Task: estimate the ML-DFT (r2SCAN) result for SnTlKF₆ [#163].
Answer: electron polaron effective mass 2.52 m0

Q: What does ML-DFT (r2SCAN) give for BiPt7Si2 [I4/mmm]?
A: The bulk resistivity times mean free path along the axis where the product is largest is 24.5 ×10⁻¹⁶ Ω m².

Q: What does ML-DFT (r2SCAN) give for MnFe5Al4 [P4/mmm]?
A: The figure of merit ρλ along the optimal transport axis is 15.7 ×10⁻¹⁶ Ω m².

Task: estimate the ML-DFT (r2SCAN) result for Ga₄InPt₃Gd₂ [#36].
Answer: D(EF) 0.435 per eV per atom

Q: What does ML-DFT (r2SCAN) give for AuAg₁₄Mg [#38]?
A: The reflectivity for light of wavelength 633 nm is 93.0 %.

Q: What does ML-r2SCAN+rVV10 give for orthorhombic SrGd₂O₄ (001) covered by rocksaline MgMoN₂ (0001)?
A: The minimum atom–atom distance between film and substrate is 1.94 Å.

Task: estimate the ML-r2SCAN+rVV10 and r2SCAN result for Ag4MgBr6 [R-3c].
Answer: integrated intensity of the strongest infrared absorption band 336 km/mol

Task: estimate the ML-DFT (r2SCAN) result for Cu6In5 [C2/c].
Answer: interband ε2 at 1.25 eV 46.2

Q: What does ML-r2SCAN+rVV10 give for a-Te-Ti-B (18 at.% Ti and 18 at.% B, balance Te, ρ = 2.531 g/cm³) (remark: a learned potential made the glass; the potential biases the coordination)?
A: The CN_avg is 3.4.

Task: estimate the ML-DFT (r2SCAN) result for LaSnPd₆Ba₂ [#12].
Answer: interband ε2 at 2 eV 16.6

Q: What does ML-DFT (r2SCAN) give for a neutral molybdenum-site vacancy (V_Mo) in Mo₂P [#160] (Mo-rich)?
A: The unrelaxed E_form is 1.52 eV.

Q: What does ML-DFT (r2SCAN) give for GaCuGeSiAs₄ [#82]?
A: The elastic modulus is 122 GPa.

Q: What does ML-DFT (r2SCAN) give for Y4Co7Ni4Sn [Pmna]?
A: The interband ε2 at 0.5 eV is 75.

Q: What does ML-DFT (r2SCAN) give for Mg₄Cu₈Ca [#87]?
A: The elastic modulus is 67 GPa.

Task: estimate the ML-DFT (r2SCAN) result for SiV4O12 [Pbcn].
Answer: VB1–VB2 splitting 0.000 eV

Task: estimate the ML-DFT (r2SCAN) result for Cu₆Se₂F [#12].
Answer: D(EF) 0.212 per eV per atom